crystal & theory & result \\
\hline
trigonal germanium dioxide (10$\bar{1}$0)/tetragonal copper gallium sulfide (110) junction & ML-r2SCAN+rVV10 with HSE06 band edges & valence band step from CuGaS$_2$ to GeO$_2$ -2.8 eV \\
tetragonal Sr$_4$P$_2$O(001)/orthorhombic cadmium diphosphide (100) junction & ML-r2SCAN+rVV10 with HSE06 band edges & valence band step from CdP$_2$ to Sr$_4$P$_2$O 0.2 eV \\
cubic cuprous oxide (111)/trigonal zirconium diselenide (0001) junction & ML-r2SCAN+rVV10 with HSE06 band edges & valence band step from ZrSe$_2$ to Cu$_2$O -0.1 eV \\
orthorhombic AlInN$_2$(010) [wurtzite (10-10)]/tetragonal zinc antimonate (100) junction & ML-r2SCAN+rVV10 with HSE06 band edges & valence band step from ZnSb$_2$O$_6$ to AlInN$_2$ 1.7 eV \\
orthorhombic ruthenium diphosphide (010)/tetragonal copper gallium diselenide (103) junction & ML-r2SCAN+rVV10 with HSE06 band edges & valence band step from CuGaSe$_2$ to RuP$_2$ -0.5 eV \\
orthorhombic arsenic pentoxide (100)/cubic indium phosphide (111)A junction, coincidence cell 3 & ML-r2SCAN+rVV10 with HSE06 band edges & valence band step from InP to As$_2$O$_5$ -2.9 eV \\
trigonal calcium iodide (0001)/cubic hafnium oxide (110) junction & ML-r2SCAN+rVV10 with HSE06 band edges & valence band step from HfO$_2$ to CaI$_2$ -0.6 eV \\
rhombohedral gallium oxide (0001)/hexagonal potassium arsenide (0001) junction & ML-r2SCAN+rVV10 with HSE06 band edges & valence band step from K$_3$As to Ga$_2$O$_3$ -3.4 eV \\
hexagonal molybdenum disulfide (0001)/monoclinic yttrium orthosilicate (10$\bar{1}$) junction & ML-r2SCAN+rVV10 with HSE06 band edges & valence band step from Y$_2$SiO$_5$ to MoS$_2$ 2.1 eV \\
rhombohedral potassium nitrate (11$\bar{2}$0)/cubic indium antimonide (111)A junction & ML-r2SCAN+rVV10 with HSE06 band edges & valence band step from InSb to KNO$_3$ -4.3 eV \\
tetragonal AgLaOS(102)/cubic strontium selenide (100) junction & ML-r2SCAN+rVV10 with HSE06 band edges & valence band step from SrSe to AgLaOS 0.2 eV \\
gallium selenide (0001) (P$\bar{6}$m2)/trigonal calcium magnesium nitride (0001) junction & ML-r2SCAN+rVV10 with HSE06 band edges & valence band step from CaMg$_2$N$_2$ to GaSe -1.2 eV \\